an ML model of the bands' velocities (r2SCAN, with PBEsol's spin-orbit correction) predicts that HfPdCu (#107) has an intraband plasma energy at the r2SCAN level of 4.28 eV.

ML-r²SCAN predicts that Ti3Zn18Pd2Pt (#164) has an intraband plasma frequency of 3.02 eV.

ML-r²SCAN predicts that Sc5HfZn4 (#123) has an intraband plasma frequency of 3.31 eV.

ML-r²SCAN gives TmCuSn (#194) an intraband plasma frequency of 3.23 eV.

ML-r²SCAN gives TiCo14Sn (#123) an intraband plasma frequency of 3.68 eV.

ML-r²SCAN predicts that Zn3Sn2 (#166) has an intraband plasma frequency of 8.84 eV.

ML-r²SCAN predicts that FeNi3Pd (#2) has an intraband plasma frequency of 5.41 eV.

ML-r²SCAN predicts that Sc2Ni3P4 (#115) has an intraband plasma frequency of 3.55 eV.

ML-r²SCAN gives V4MnCr5 (#123) an intraband plasma frequency of 4.50 eV.

ML-r2SCAN+rVV10 gives TaNb2Bi2As (#12) an intraband plasma frequency of 2.57 eV.

ML-r²SCAN gives Zr3Be2ZnNi (P4mm) an intraband plasma frequency of 3.18 eV.

ML-r²SCAN predicts that La2Zn10Co9Si7Pd7 (P1) has an intraband plasma frequency of 2.20 eV.

ML-r²SCAN predicts that ScMgCuZn (#47) has an intraband plasma frequency of 5.29 eV.

ML-r²SCAN predicts that HfRh4Si3 (#123) has an intraband plasma frequency of 4.69 eV.

ML-r²SCAN predicts that SrCu3Zn (Imma) has an intraband plasma frequency of 4.58 eV.

ML-r²SCAN gives Ta2Ru4SnGe (P4/mmm) an intraband plasma energy at the r2SCAN level of 3.18 eV.